Surrogate-model predictions

compound; theory; work of interfacial separation [J/m^2]
Pnma GeS(001) on P-3m1 Li2CeP2(0001); ML-predicted r2SCAN+rVV10; 0.34
face-centered cubic silver(100) on top of rhombohedral Ti8C5(01-12); ML-predicted r2SCAN+rVV10; 2.08